According to ML-r²SCAN, Ir3RbK2S2O4 [P-1, No. 2] has a high-frequency relative permittivity of 5.99.
At the ML-HSE06 with spin–orbit coupling level, the interface of InAs1−xPx (x = 0.75) with AlxGa1−xSb (x = 0.6875) grown on InAs(110) (remark: this method failed a lab check) shows a conduction band offset E_c(Al0.6875Ga0.3125Sb) − E_c(InAs0.25P0.75) of 1.10 eV.
According to ML-r2SCAN+rVV10 with HSE06 band edges, Fm-3m Mg2Sn(111) on P-43m Cu3TaTe4(110) has a valence band offset E_v(Mg2Sn) − E_v(Cu3TaTe4) of 1.17 eV.
According to ML-HSE, SnNiOS [P-1, No. 2] has a predicted band gap of 1.32 eV.
At the ML-HSE06 with spin–orbit coupling level, In0.5Ga0.5As/AlAs on GaAs0.19P0.81(110) (remark: this method failed a lab check) shows a valence band offset E_v(In0.5Ga0.5As) − E_v(AlAs) of 0.82 eV.
According to ML-r2SCAN with hybrid band edges, the interface between Y0.8Ho0.2O1.5 and Ga2AsSb (remark: a learned potential made the glass; this method failed a lab check; 4f levels left out) has a conduction band offset E_c(Y0.8Ho0.2O1.5) − E_c(Ga2AsSb) of 2.21 eV.
At the ML-r2SCAN+rVV10 level, MnFeH6C14O6 [P1] shows an incompressibility of 25.2 GPa.
At the ML-r²SCAN level, Cu2Ba3O4F2 [Pmma, No. 51] shows an incompressibility of 84 GPa.